Neither calculated nor measured, every value below is a machine-learned model's estimate of what the named method would find. Some random noise has been added.

The short answer is that the ML-HSE06 pair binding strength (energy by which the neutral pair lies below its separate neutral constituents) for the nearest-neighbour configuration of a single S interstitial and Sb occupying one Hf site in HfZrO4 is about 3.33 eV.
The table lists the ML-HSE06 binding energy (energy released when two neutral defects form a neutral pair) for a defect pair in GaSb (F-43m) with the O interstitial next to a single Ta interstitial as 1.3 eV.
Method: ML-HSE06; property: binding energy (neutral pair relative to its separate neutral parts, positive if bound); structure: the nearest-neighbour pair of substitutional Se on the O site and substitutional S on the O site in SiO2 (P3221); value: -0.3 eV.
For reference, the ML-HSE06 pair binding energy for the nearest-neighbour pair of Sc occupying one N site and vanadium occupying one N site in orthorhombic Si2N2O (remark: all defects neutral) is 0.50 eV.
System: the first-neighbour pair formed by Si substituting for Cd and substitutional O on the Te site in zinc-blende CdTe; functional: ML-HSE06; pair binding strength (energy by which the neutral pair lies below its separate neutral constituents): about 1.5 eV.
Here the binding energy for O occupying one Sb site directly beside Ru occupying one Ga site in zinc-blende GaSb (remark: all defects neutral) is given by ML-HSE06 as 0.65 eV.
Property: defect-pair binding energy; system: Ru substituting for C as a nearest neighbour of La substituting for C in diamond (remark: all defects neutral); ML-HSE06 value: 0.02 eV.
Property: association energy (energy released on pairing, with all species neutral); system: a pair of adjacent defects in zircon, ZrSiO4 comprising Ta occupying one Si site and an extra O atom between lattice sites; ML-HSE06 value: 4.37 eV.
When a complex of an interstitial Al atom and interstitial C at nearest-neighbour separation in SnO2 is treated with ML-HSE06, the binding energy (cost of moving the two defects far apart, all species neutral) is about 1.0 eV.
The ML-HSE06 data give the binding energy for the Cl interstitial next to Sc substituting for Y in Y2O3 (Ia-3) (remark: all defects neutral) as 1.3 eV.
The short answer is that the ML-HSE06 complex binding energy (sum of the two neutral formation energies minus that of the neutral pair) for an extra H atom between lattice sites immediately neighbouring an interstitial Cl atom in bixbyite Y2O3 is 4.4 eV.
The pairing energy (isolated neutral defects minus neutral pair, positive if bound) for InGaZnO4 (P2/m) containing an interstitial Na atom and Ca on the Zn sublattice as nearest neighbours, according to ML-HSE06, is 0.68 eV.
Within the ML-HSE06 approximation, the pair binding strength (energy by which the neutral pair lies below its separate neutral constituents) for the nearest-neighbour pair of Cl at a site normally held by O and the Zn_i defect in α-Al2O3 takes the value about -1.73 eV.
For the S interstitial and a single Li interstitial on neighbouring sites in cuprite Cu2O, the binding energy (separated minus paired, all defects neutral) at the ML-HSE06 level of theory is about 2.1 eV.
ML-HSE06 defect binding energy (pair and separate parts all uncharged, positive means bound) for one N atom in place of a host O atom directly beside one As atom in place of a host Ga atom in β-Ga2O3: 3.2 eV.
Property: neutral-pair binding energy; system: vanadium substituting for Zr and an extra Li atom between lattice sites side by side in monoclinic ZrO2; ML-HSE06 value: 1.36 eV.
The predicted binding energy (drop in energy from two distant neutral defects to one neutral pair) for monolayer WSe2 containing a vacancy left by a missing Se atom and one W atom adsorbed on the sheet as nearest neighbours, using ML-HSE06, is 1.8 eV.
The entry for Ag occupying one Mg site adjacent to P substituting for O in rock-salt MgO records the ML-HSE06 binding energy (energy released when two neutral defects form a neutral pair) as about 1.3 eV.
